Estimated by a model fitted to DFT

a cubic VH2(111)/cubic LaRu2(110) stack was studied in surrogate r2SCAN+rVV10, where its work of separation per unit area equals 2.93 J m⁻².